Estimates for ideal, clean interfaces

crystal; theory; remark; result
Pt3Sn(111) on BeO(10−10) (wurtzite structure); ML-predicted r²SCAN+rVV10; this method failed a lab check: a work of adhesion's change between two substrates; interface separation energy 0.56 J m⁻²
Pmmn Ag3Sn(021) on I41/amd YPO4(110); ML-predicted r²SCAN+rVV10; this method failed a lab check: work of separation; work of separation per unit area 0.48 J m⁻²
film of LaOF(101) (P4/nmm) on PbClF(001) (P4/nmm); ML-predicted r²SCAN+rVV10; -; work of separation per unit area 0.37 J m⁻²
Pm-3m AuZn(110) on R-3m MgCN2(01-12); ML-predicted r²SCAN+rVV10; this method failed a lab check: work of separation; work of separation per unit area 0.58 J m⁻²
film of DyH2(110) (Fm-3m) on Ti(10-11) (P6_3/mmc); ML-predicted r²SCAN+rVV10; -; work of separation per unit area 2.36 J m⁻²
I4/mmm TiAl3(112) on I4/mcm Nb5Si3(101); ML-predicted r²SCAN+rVV10; -; work of separation per unit area 3.53 J m⁻²
film of AuSn(10-11) (P6_3/mmc) on SrNb4O6(001) (P4/mmm); ML-predicted r²SCAN+rVV10; -; work of separation per unit area 1.21 J m⁻²
Pmmn Cu3Sn(001) on I-42d MgGeAs2(001); ML-predicted r²SCAN+rVV10; this method failed a lab check: work of separation; work of separation per unit area 1.51 J m⁻²
Nb(110) on TaN(10−10) (tungsten carbide structure); ML-predicted r²SCAN+rVV10; this method has passed no lab check, and failed one on pairs that react; interface separation energy 3.84 J m⁻²
film of MoP2(010) (Cmc2_1) on LuNbO4(010) (C2/c); ML-predicted r²SCAN+rVV10; this method failed a lab check: work of separation; work of separation per unit area 0.31 J m⁻²
film of CoSn2(101) (I4/mcm) on AgScSe2(10-10) (P-3m1); ML-predicted r²SCAN+rVV10; this method failed a lab check: work of separation; work of separation per unit area 0.78 J m⁻²
film of Cr2AlC(10-10) (P6_3/mmc) on TiRu(110) (Pm-3m); ML-predicted r²SCAN+rVV10; -; work of separation per unit area 2.88 J m⁻²
film of Cu(100) (Fm-3m) on TiGe2(001) (Fddd); ML-predicted r²SCAN+rVV10; -; work of separation per unit area 2.87 J m⁻²
Hf(0001)–Ta-terminated Ta2N(10−11) interface; ML-predicted r²SCAN+rVV10; this method has passed no lab check, and failed one on pairs that react; interface separation energy 4.47 J m⁻²
film of PtCoO2(0001) (R-3m) on Rb2P3(111) (Fmmm); ML-predicted r²SCAN+rVV10; this method failed a lab check: work of separation; work of separation per unit area 2.78 J m⁻²
film of Ti8C5(0001) (R-3m) on AlN(0001)A (P6_3mc); ML-predicted r²SCAN+rVV10; this method failed a lab check: work of separation; work of separation per unit area 4.49 J m⁻²